These calculated values have been blurred a little, so none is exact

When the V_O–N_O center in baddeleyite-type hafnia is calculated with approximate hybrid DFT (HSE06) (remark: N_O–v_O(+6) may not be converged; the host may rearrange around N_O–v_O(+5)), the (+6/+5) thermodynamic transition level above the valence band edge is 1.14 eV.